Predictions of a model fitted to DFT for materials that may not exist (not calculations):

With ML-DFT (r2SCAN), we obtain for the (102) face of tetragonal Cu3FePd12 (P4/mmm) a surface energy of 1.70 J/m². Calculations on NaCuCrCl6 (C2) with ML-r2SCAN+U yield a hole mass of 9.1 m_e. With ML-DFT (r2SCAN), we obtain for SiO2/HfO2 (amorphous, dipole layer: Pb oxide) (remark: a learned potential made the glass; this method failed a lab check; the HfO2 is largely crystalline) a threshold shift of -0.914 V. With ML-r2SCAN+rVV10, we obtain for Cu8Cd3USn4Te8Se8 (Imm2) a predicted band gap of 0.00 eV.